None of the values below was calculated or measured; each is a machine-learned estimate of what the named method would yield. Some random noise has been added.

Within ML-HSE06, the full dissociation energy (cost of separating the cluster into a vacancy and individual dopants, all neutral) for a cluster of three B and one S substituted next to a vacancy in germanium comes to 2.6 eV.
Property: defect binding energy (pair and separate parts all uncharged, positive means bound); system: a defect pair in SiGe, ordered as zinc blende (the real alloy is random) with N occupying one Ge site next to the Be_Si substitutional defect; ML-HSE06 value: 2.0 eV.
ML-HSE06 predicts the binding energy (drop in energy from two distant neutral defects to one neutral pair) for the nearest-neighbour configuration of Pt substituting for Ge and one Pd atom in an interstitial position in SiGe (F-43m) to be 1.4 eV.
If ML-HSE06 is used for the Ti_i defect directly beside Ge substituting for Si in silicon, the resulting defect binding energy (pair and separate parts all uncharged, positive means bound) is 0.44 eV.
In the ML-HSE06 description of a dopant-vacancy complex of composition Si2P2V in germanium (remark: all defects neutral), the total binding energy is about 2.86 eV.
The interstitial trapping energy (energy before capture minus energy after, neutral charge states throughout) for the complex formed when a single Al interstitial joins a cluster of two Mg substituted next to a vacancy in silicon, according to ML-HSE06, is 3.1 eV.
Here the interstitial binding energy (relative to the existing neutral cluster and a distant neutral interstitial, positive if bound) for germanium containing O at an interstitial site attached to a monovacancy with four Sn substituted in its first shell is given by ML-HSE06 as about 1.5 eV.
This section concerns the first-neighbour pair formed by one N atom in place of a host Si atom and substitutional Ag on the Si site in Si (Fd-3m), whose complex binding energy (sum of the two neutral formation energies minus that of the neutral pair) in ML-HSE06 is 2.4 eV.
If ML-HSE06 is used for a pair of adjacent defects in silicon comprising substitutional Zn on the Si site and the Te-on-Si substitution, the resulting neutral-pair binding energy is 2.8 eV.
With exchange and correlation described by ML-HSE06, the interstitial trapping energy for the Zr interstitial attached to a dopant-vacancy complex of composition BiV in germanium (remark: all defects neutral) is 2.56 eV.
